{"formula": "orthorhombic Sr₄Pt₃Cu intermetallic", "sg": "Pmm2, no. 25", "xc": "ML-r²SCAN+rVV10", "plasma frequency [eV]": 3.2}
{"formula": "hexagonal Y₃MgCoAg₅Ir₂", "sg": "P6̄m2, no. 187", "xc": "ML-DFT (r2SCAN)", "plasma frequency [eV]": 3.0}
{"formula": "LaIr2Al2", "sg": "P4/nmm", "xc": "ML-DFT (r2SCAN)", "plasma frequency [eV]": 3.8}
{"formula": "tetragonal Zr₂Mn₄Nb₁₂Ga₃C₁₂", "sg": "I4mm, no. 107", "xc": "ML-DFT (r2SCAN)", "plasma frequency [eV]": 2.4}
{"formula": "CoNi14Al", "sg": "Amm2", "xc": "ML-DFT (r2SCAN)", "plasma frequency [eV]": 4.9}
{"formula": "hexagonal ScPd₃Sn₂ intermetallic", "sg": "P6/mmm, no. 191", "xc": "ML-DFT (r2SCAN)", "plasma frequency [eV]": 4.6}
{"formula": "orthorhombic Y₁₄Sn₂As₃P₁₁", "sg": "Fmmm, no. 69", "xc": "ML-DFT (r2SCAN)", "plasma frequency [eV]": 2.7}
{"formula": "rhombohedral YMgZn₁₇ intermetallic", "sg": "R3m, no. 160", "xc": "ML-DFT (r2SCAN)", "plasma frequency [eV]": 4.4}
{"formula": "orthorhombic BaCa₂Pd intermetallic", "sg": "Cmcm, no. 63", "xc": "ML-DFT (r2SCAN)", "plasma frequency [eV]": 2.2}
{"formula": "La20Ge3Bi3Te13", "sg": "P63/mcm", "xc": "ML-DFT (r2SCAN)", "plasma frequency [eV]": 2.0}
{"formula": "monoclinic Ra₃LaPd₄ intermetallic", "sg": "P2₁/m, no. 11", "xc": "ML-DFT (r2SCAN)", "plasma frequency [eV]": 2.6}
{"formula": "orthorhombic SrAg₂ intermetallic", "sg": "Cmmm, no. 65", "xc": "ML-DFT (r2SCAN)", "plasma frequency [eV]": 4.7}
{"formula": "orthorhombic calcium yttrium sulfide CaY₂S₃", "sg": "Immm, no. 71", "xc": "ML-DFT (r2SCAN)", "plasma frequency [eV]": 5.0}
{"formula": "YRuRh2Ga4", "sg": "R-3m", "xc": "ML-DFT (r2SCAN)", "plasma frequency [eV]": 3.8}
{"formula": "rhombohedral Y₈Zn₄Co₃P₁₆Pt₉", "sg": "R3m, no. 160", "xc": "ML-DFT (r2SCAN)", "plasma frequency [eV]": 2.3}
{"formula": "V2Zn3Sn12IrAu4", "sg": "P4mm", "xc": "ML-DFT (r2SCAN)", "plasma frequency [eV]": 2.9}
{"formula": "tetragonal Zr₂Pd₃Zn intermetallic", "sg": "P4mm, no. 99", "xc": "ML-DFT (r2SCAN)", "plasma frequency [eV]": 3.6}
{"formula": "monoclinic Al₈Cu₇Ru₄₈Au intermetallic", "sg": "C2, no. 5", "xc": "ML-DFT (r2SCAN)", "plasma frequency [eV]": 2.8}
{"formula": "tetragonal Ba₃SrIn₄ intermetallic", "sg": "P4/mmm, no. 123", "xc": "ML-DFT (r2SCAN)", "plasma frequency [eV]": 3.8}
{"formula": "orthorhombic barium gold phosphide Ba₂Au₃P", "sg": "Pmm2, no. 25", "xc": "ML-DFT (r2SCAN)", "plasma frequency [eV]": 3.3}
{"formula": "rhombohedral Nb₆Sb₃Te₁₁", "sg": "R3m, no. 160", "xc": "ML-r²SCAN+rVV10", "plasma frequency [eV]": 1.2}
{"formula": "Pa5Ir4In", "sg": "P4/m", "xc": "ML-r²SCAN, from the Fermi surface", "mean plasma frequency [eV]": 2.8}
{"formula": "cubic Ti₂₅Mn₆Co₉ intermetallic", "sg": "Fm3̄m, no. 225", "xc": "ML-DFT (r2SCAN)", "plasma frequency [eV]": 1.5}
{"formula": "orthorhombic Zn₂Ga₃Al₂ intermetallic", "sg": "Immm, no. 71", "xc": "ML-DFT (r2SCAN)", "plasma frequency [eV]": 9.2}